# Estimates from a network trained on simulations for known or invented materials

compound & theory & remark & result \\
\hline
In0.1875Al0.125Ga0.6875As0.875Sb0.125/GaAs on GaP(001) & ML-HSE06 with spin–orbit coupling & this method failed a lab check & electron barrier from In₀.₁₈₇₅Al₀.₁₂₅Ga₀.₆₈₇₅As₀.₈₇₅Sb₀.₁₂₅ into GaAs 0.2 eV \\
junction between InₓGa₁₋ₓP (x = 0.8125) and AlP (substrate: GaAs(001)) & ML-HSE06 with spin–orbit coupling & this method failed a lab check & electron barrier from In₀.₈₁₂₅Ga₀.₁₈₇₅P into AlP -0.2 eV \\
junction between AlAs₁₋ₓSbₓ (x = 0.5625) and AlAs₁₋ₓSbₓ (x = 0.6875) (substrate: AlAs(110)) & ML-HSE06 with spin–orbit coupling & this method failed a lab check & electron barrier from AlAs₀.₄₃₇₅Sb₀.₅₆₂₅ into AlAs₀.₃₁₂₅Sb₀.₆₈₇₅ 0.0 eV \\
junction between GaAs₁₋ₓPₓ (x = 0.5625) and Hg₀.₁₂₅Zn₀.₈₇₅S₀.₀₆₂₅Se₀.₉₃₇₅ (substrate: In₀.₀₅Ga₀.₉₅As(001)) & ML-HSE06 with spin–orbit coupling & this method failed a lab check & electron barrier from GaAs₀.₄₃₇₅P₀.₅₆₂₅ into Hg₀.₁₂₅Zn₀.₈₇₅S₀.₀₆₂₅Se₀.₉₃₇₅ -0.4 eV \\
junction between Al₀.₁₂₅Ga₀.₈₇₅As₀.₃₇₅P₀.₆₂₅ and Al₀.₃₁₂₅Ga₀.₆₈₇₅As₀.₈₇₅P₀.₁₂₅ (substrate: GaAs(110)) & ML-HSE06 with spin–orbit coupling & this method failed a lab check & electron barrier from Al₀.₁₂₅Ga₀.₈₇₅As₀.₃₇₅P₀.₆₂₅ into Al₀.₃₁₂₅Ga₀.₆₈₇₅As₀.₈₇₅P₀.₁₂₅ 0.1 eV \\
junction between Si₁₋ₓGeₓ (x = 0.9375) and AlAs₁₋ₓPₓ (x = 0.4375) (substrate: AlP(001)) & ML-HSE06 with spin–orbit coupling & this method failed a lab check & electron barrier from Si₀.₀₆₂₅Ge₀.₉₃₇₅ into AlAs₀.₅₆₂₅P₀.₄₃₇₅ -0.4 eV \\
junction between InₓAl₁₋ₓP (x = 0.0625) and AlₓGa₁₋ₓP (x = 0.8125) (substrate: InSb(001)) & ML-HSE06 with spin–orbit coupling & this method failed a lab check & electron barrier from In₀.₀₆₂₅Al₀.₉₃₇₅P into Al₀.₈₁₂₅Ga₀.₁₈₇₅P -0.1 eV \\
junction between HgₓZn₁₋ₓSe (x = 0.1875) and In₀.₃₁₂₅Ga₀.₆₈₇₅As₀.₁₂₅P₀.₈₇₅ (substrate: Ge(110)) & ML-HSE06 with spin–orbit coupling & this method failed a lab check & electron barrier from Hg₀.₁₈₇₅Zn₀.₈₁₂₅Se into In₀.₃₁₂₅Ga₀.₆₈₇₅As₀.₁₂₅P₀.₈₇₅ 0.4 eV \\